{"compound": "Mg2Cu5Zn5", "space_group": "Pmmm", "system": "Mg and Cu on each other's sites, charge: 0", "method": "ML-DFT-r2SCAN", "energy cost of swapping two nearby atoms [eV]": 0.64}
{"compound": "trigonal BiPO4(21-30) slab", "space_group": "P3_121", "method": "ML-r²SCAN+rVV10", "specific surface energy [J/m2]": 0.74}
{"compound": "monoclinic La5Ta2O12", "space_group": "C2/m", "method": "ML-r²SCAN and HSE06", "ε_inf": 4.40}
{"compound": "Rb4PdSbCl12", "space_group": "P4/mmm", "method": "ML-r²SCAN+rVV10", "bare plasma frequency ω_pl [eV]": 1.15}
{"compound": "triclinic CaMoON2", "space_group": "P1", "method": "ML-DFT-r2SCAN", "bulk modulus [GPa]": 141}
{"compound": "cubic Si7CrN8(1 0 0) slab", "space_group": "Fm-3m", "method": "ML-DFT-r2SCAN", "specific surface energy [J/m2]": 1.76}
{"compound": "Ca (111) on Sr-terminated SrHfO3 (101)", "method": "ML-r²SCAN+rVV10", "remark": "this method failed a lab check", "ideal work of separation [J/m2]": 0.98}
{"compound": "amorphous Ge63In20Se17", "method": "ML-r²SCAN with HSE06's shift", "remark": "a learned potential made the glass; this method failed a lab check", "predicted Tauc optical gap [eV]": 0.34}
{"compound": "triclinic YCoMnO5", "space_group": "P-1", "method": "ML-r²SCAN+U and HSE06", "low-frequency dielectric constant": 15.4}
{"compound": "tetragonal IrC3Hg4(1 1 4) slab", "space_group": "P4/mmm", "method": "ML-DFT-PBEsol", "work function φ [eV]": 4.38}
{"compound": "monoclinic Ca3Ga2As4", "space_group": "C2/c", "method": "ML-DFT-r2SCAN", "effective hole mass [m_e]": 0.267}
{"compound": "Ta2Ni (211) on an AlInAs2 (100) [zincblende (110)] substrate", "method": "ML-r²SCAN+rVV10 with HSE06 band edges", "remark": "this method failed a lab check", "n-type Schottky barrier [eV]": 0.48}
{"compound": "tetragonal SrS3", "space_group": "P-42_1m", "system": "Ti_S, growth conditions giving the lowest defect formation energy", "method": "ML-r²SCAN+rVV10 with HSE06 band edges", "remark": "further charges may be stable", "E_form (E_F at midgap) [eV]": 3.51}
{"compound": "TiC/AlGaN2 (0001) contact", "method": "ML-r²SCAN with HSE06 band edges", "remark": "this method failed a lab check", "n-type Schottky barrier [eV]": 2.09}
{"compound": "amorphous Co68Fe7P15Zn10", "method": "ML-DFT-r2SCAN", "remark": "a learned potential made the glass; the modulus is about 15% above a fully relaxed glass's", "elastic modulus [GPa]": 149}
{"compound": "Mn3(PO4)2", "space_group": "P-1", "method": "ML-r²SCAN+U, with HSE06's ε∞", "low-frequency dielectric constant": 10.3}